# Neural-network predictions for real and hypothetical materials (not simulated directly)

1. Pa3̄ CuS₂ (100) contact to Pnnm CaCl₂ (010): ML-r2SCAN+rVV10 with HSE06 band edges (remark: this method failed a lab check) electron barrier 4.1 eV